* Cs6Li6SiGe2O12 [P1]: ML-HSEsol predicted band gap 5.31 eV
* PbCdI4 [I41/a]: ML-DFT-HSE06 predicted band gap 3.24 eV
* CuTaTe2 [P21/c]: ML-DFT-HSE06 predicted band gap 0.00 eV
* Sc2HgSe4 [I-4m2]: ML-DFT-HSE06 predicted band gap 0.99 eV
* SrZn3O4 [Cm]: ML-DFT-HSE06 predicted band gap 2.63 eV
* Mg2Zr5N8 [F222]: ML-DFT-HSE06 predicted band gap 1.62 eV
* Tl2RaSe2 [P-3m1]: ML-DFT-HSE06 predicted band gap 1.78 eV
* CsCu3Ge2 [C2/m]: ML-DD-r2SCANH with spin-orbit coupling predicted band gap 0.70 eV
* Pb(AsF6)F [P-1]: ML-DFT-HSE06 predicted band gap 6.20 eV
* GaOBr [Pca21]: ML-DFT-HSE06 predicted band gap 3.44 eV
* Hg3O2Cl2 [C2]: ML-DFT-HSE06 predicted band gap 2.19 eV
* SrLa4ON4 [I4/mmm]: ML-DFT-HSE06 predicted band gap 0.90 eV
* LiBaGdS3 [Cmcm]: ML-GW (G₀W₀@r2SCAN) predicted band gap 3.49 eV
* CaRuSiSe5 [Pca21]: ML-DFT-HSE06 predicted band gap 1.58 eV
* Hf6Tl2ReNi4S6O18 [Amm2]: ML-DFT-HSE06 predicted band gap 1.14 eV
* Cu7Sn6 [R32]: ML-DFT-HSE06 predicted band gap 0.00 eV
* Y3CCl5 [P-1]: ML-DFT-HSE06 predicted band gap 1.28 eV
* K3BAs2 [C2/c]: ML-DFT-HSE06 predicted band gap 2.20 eV
* CaV3O(PO4)3 [P21]: ML-DFT-HSE06 predicted band gap 2.39 eV
* Cs2CaCdCl6 [Fm-3m]: ML-DFT-HSE06 predicted band gap 5.52 eV
* Cs2CdGeBr6 [R3]: ML-DFT-HSE06 predicted band gap 2.20 eV
* Li2YB5O10 [R-3]: ML-DFT-HSE06 predicted band gap 7.35 eV
* Ca3Mn2O8 [R-3m]: ML-DFT-HSE06 predicted band gap 3.46 eV
* CuHgCd2AlTe5 [P21/c]: ML-DFT-HSE06 predicted band gap 1.42 eV
* AlSnAsO4 [P-1]: ML-DFT-HSE06 predicted band gap 2.45 eV
* Rb3Ag3Sn5F22 [P312]: ML-DFT-HSE06 predicted band gap 3.83 eV
* Cd3(YO4)(OH)4 [P21]: ML-DFT-HSE06 predicted band gap 2.01 eV
* Cd15Ge16SbP32 [P-4]: ML-DFT-HSE06 predicted band gap 0.15 eV
* C5H8N2O5 [P-1]: ML-DFT-HSE06 predicted band gap 4.74 eV
* Cu2CdSiTe2Se2 [Fmm2]: ML-HSEsol predicted band gap 1.19 eV
* ZrRhCuSi [F-43m]: ML-DFT-HSE06 predicted band gap 0.30 eV
* RaSnBrOF [I-4m2]: ML-DFT-HSE06 predicted band gap 3.02 eV